Estimated by a model fitted to DFT

ML-estimated r2SCAN+rVV10 run on monoclinic Nb₂Se(001)/tetragonal NbP(001) junction finished: work of separation = 3.1 J/m²
ML-estimated r2SCAN+rVV10 run on orthorhombic YF₃(010)/CsCl-type TlCl(110) junction finished: work of separation = 0.3 J/m²
ML-estimated r2SCAN+rVV10 run on tetragonal TiAl₃(001)/orthorhombic Y₃TaO₇(010) junction (remark: this method failed a lab check: work of separation) finished: work of separation = 1.2 J/m²
ML-estimated r2SCAN+rVV10 run on cubic Fe₄N(100)/trigonal MgO₂H₂(0001) junction (remark: this method failed a lab check: work of separation) finished: work of separation = 0.3 J/m²
ML-estimated r2SCAN+rVV10 run on tetragonal CoSn₂(101)/hexagonal Cr₂AlC(101̄0) junction finished: work of separation = 1.8 J/m²
ML-estimated r2SCAN+rVV10 run on orthorhombic Hf₃AlN(001)/trigonal PtSe₂(0001) junction finished: work of separation = 1.9 J/m²
ML-estimated r2SCAN+rVV10 run on Pnma TiSi(001) on Pm-3n Nb3Pt(111) finished: work of separation = 4.3 J/m²
ML-estimated r2SCAN+rVV10 run on hexagonal BN(0001)/trigonal Li₂CeP₂(0001) junction finished: work of separation = 0.4 J/m²
ML-estimated r2SCAN+rVV10 run on α-V₃S(110)/tetragonal Ag₂BaGeS₄(001) junction (remark: this method failed a lab check: work of separation) finished: work of separation = 1.5 J/m²
ML-estimated r2SCAN+rVV10 run on ZrSi2-type HfGe₂(001)/cubic YH₂(111) junction finished: work of separation = 1.9 J/m²
ML-estimated r2SCAN+rVV10 run on fcc Co(110)/trigonal TiSe₂(0001) junction finished: work of separation = 1.4 J/m²
ML-estimated r2SCAN+rVV10 run on hexagonal PtSn(101̄1)/cubic CaSe(100) junction (remark: this method failed a lab check: work of separation) finished: work of separation = 1.2 J/m²